film of Pt on ZnO(0001)
functional: ML-r²SCAN
interface energy: 1.40 J/m²